Surrogate-model predictions

Q: What does surrogate hybrid DFT (HSE06) give for Ta migration by the interstitial mechanism in In2O3 in Ia-3 (bixbyite, charge +1)?
A: The migration barrier is 1.99 eV.